Machine-learning estimates for possibly hypothetical materials (not calculations):

When a film of Zr3AlN(001) (Cmcm) on RbLuSe2(10-14) (R-3m) is calculated with ML-r²SCAN+rVV10 with HSE06 band edges (remark: this method failed a lab check), the Schottky barrier height for electrons is 0.40 eV.
We ran ML-r²SCAN with HSE06 band edges on TaB2 on BAs(001) (remark: this method failed a lab check) and found that its Schottky barrier height for electrons is 1.20 eV.
We ran ML-r2SCAN on amorphous 79.8Al2O3-12.5Na2O-7.7SiO2 (mol%) (remark: a learned potential made the glass) and found that its static dielectric constant ε0 is 8.0.
When V4Re8C11 (R-3m) is calculated with ML-r2SCAN, the enthalpy of formation is -0.15 eV/atom.
We ran ML-r2SCAN on the (331) facet of Cr24Ge2C3N5 (F-43m) and found that its r²SCAN ΔE_ads(F) is -1.94 eV.
When amorphous 76TeO2-16HfO2-8TiO2 (mol%) is calculated with ML-r²SCAN+rVV10 (remark: a learned potential made the glass), the formation energy is -1.67 eV/atom.
We ran ML-r²SCAN+U on KCa6O6(O2) (P4/nmm) and found that its enthalpy of formation is -2.75 eV/atom.
We ran ML-r²SCAN with hybrid band edges on GaN covered by amorphous Ti0.9Hf0.1O1.22N0.52 (remark: a learned potential made the glass; this method failed a lab check) and found that its conduction-band edge of the insulator above that of the semiconductor is 0.11 eV.
When amorphous 76PbO-24SiO2 (mol%) is calculated with ML-r²SCAN+rVV10 (remark: a learned potential made the glass), the mass density (ρ) is 7.20 g cm⁻³.
We ran ML-r²SCAN+rVV10, from the Fermi surface on Nb3Bi12Sb7 (I4/mcm) and found that its average Drude plasma frequency is 2.30 eV.
When amorphous Mo36N38Te19B7 at 2.476 g/cm³ is calculated with ML-r²SCAN+rVV10 (remark: a learned potential made the glass), the Young's modulus is 117 GPa.
We ran ML-r2SCAN on the amorphous HfSiO4–Re3Pb interface (remark: a learned potential made the glass; this method failed a lab check) and found that its metal gate effective work function is 4.55 eV.
We ran ML-r²SCAN, quasi-harmonic to first order on V4Cu4W2C7 (P31m) and found that its average linear CTE at room temperature (r2SCAN) is 7.1 10⁻⁶/K.
We ran ML-HSE06+SOC on the In0.125Al0.8125Ga0.0625As0.0625P0.9375/AlP interface, coherently strained to (110)-oriented GaAs0.625P0.375 (remark: this method failed a lab check) and found that its valence-band edge of the first layer above that of the second layer is 0.12 eV.
We ran ML-r2SCAN on the amorphous ZrO2–AlSi interface (remark: a learned potential made the glass; this method failed a lab check) and found that its metal gate effective work function is 3.66 eV.
We ran ML-r²SCAN+U+rVV10 and HSE06 on RuPdCl3 (C2/c) and found that its high-frequency dielectric constant ε∞ is 6.46.
We ran an ML model of a learned potential on amorphous 65.1SrO-18.3Y2O3-16.6SiO2 (mol%) and found that its mass density (ρ) is 4.36 g cm⁻³.
We ran ML-r2SCAN on YbAg2Si2 (R-3c) and found that its enthalpy of formation is -0.34 eV/atom.
When Fm-3m Mg2Si(111) on Pnnm CaCl2(010) is calculated with ML-r²SCAN+rVV10 (remark: this method failed a lab check), the separation work is 0.36 J m-2.
When the amorphous Al2O3–crystalline W3Ta interface, interfacial oxygen 2 nm⁻² is calculated with ML-r2SCAN (remark: a learned potential made the glass), the ideal work of separation with unrelaxed surfaces is 2.31 J m-2.
When Cu2PbSClO6 (P222) is calculated with ML-HSE06+D3, the predicted E_gap is 3.41 eV.
When the (001) facet of CoBiSb2 (Immm) is calculated with ML-r²SCAN+rVV10, the WF is 4.35 eV.
We ran ML-r²SCAN+rVV10 on C6H6N2S (P21/c) and found that its effective mass of electrons is 4.3 m0.
When the Si(100)/Rh2Sb interface, with Ga segregation is calculated with ML-r²SCAN with HSE06 band edges (remark: this method failed a lab check), the Schottky barrier height for electrons is 0.63 eV.
When C6H14O (C2/m) is calculated with ML-r2SCAN, the static dielectric constant ε0 is 3.62.
When aluminium diboride-type MgB2(10−11) covered by Cu3Au(111) is calculated with ML-r²SCAN+rVV10 (remark: this method failed a lab check), the ideal work of separation (W_sep) is 2.67 J m-2.
When MgZnSe2 (Cm) (at 300 K) is calculated with ML-r²SCAN+rVV10, the κL (isotopically pure) is 12.4 W/m-K.
We ran ML-r2SCAN on Sr2MgBe4Al2As6 (P-3m1) and found that its effective mass of electrons is 0.43 m0.
When cadmium metasilicate (CdSiO3) (P-1) is calculated with ML-r2SCAN, the isotopically pure average lattice thermal conductivity at room temperature (r2SCAN, BTE) is 2.78 W/m-K.
We ran ML-r2SCAN on a neutral N vacancy (VN) in LiCaBiN2 (Pmmm) (N-rich) and found that its formation enthalpy is 0.31 eV.
When the (010) facet of LiGeNS (Pca21) is calculated with ML-r2SCAN, the surface energy σ is 0.37 J m-2.
We ran ML-r2SCAN on La2Pd2GeP (P-6m2) and found that its modulus of elasticity in shear is 35.5 GPa.